Properties predicted by machine learning for real and hypothetical materials (not first-principles results):

ML-r2SCAN meta-GGA run on Pr9Ti6Ni5Sn15Mo (space group No. 1) finished: shear modulus μ = 47.7 GPa
ML-PBE0 run on H23C22SN3O4 (space group Pmm2) finished: predicted electronic band gap = 4.02 eV
ML-HSE06+SOC run on GaSb0.3125As0.6875/Al0.75In0.25As heterojunction (substrate: GaAs(001)) (remark: this method failed a lab check) finished: E_c(In0.25Al0.75As) - E_c(GaAs0.6875Sb0.3125) = 0.09 eV
ML-r2SCAN meta-GGA run on NaPN2 (space group No. 122), at 300 K finished: monoisotopic lattice thermal conductivity = 18.7 W/m·K